Estimated by a model fitted to DFT

corundum aluminum(III) oxide (R$\bar{3}$c), aluminum-vacancy-assisted migration of aluminum-site rhenium, q = -3 by ML-predicted r²SCAN -> migration barrier 2.79 eV
wurtzite zinc monoxide, yttrium substitutional on zinc neighboring a tantalum substitutional on zinc by ML-estimated HSE (remark: shallow levels aren't counted) -> transition level above valence band (+4/+3) 1.33 eV
rutile tin(IV) oxide (P4$_{2}$/mnm), scandium substitutional on tin neighboring a potassium substitutional on tin by ML-estimated HSE -> binding energy (positive if they attract) (K_Sn(-2) + Sc_Sn(-1) → K_Sn–Sc_Sn(-3)) 0.03 eV
beta-trisilicon tetranitride, cadmium substitutional on silicon neighboring a calcium substitutional on silicon by surrogate HSE -> binding energy (positive if they attract) (between neutral defects) 1.3 eV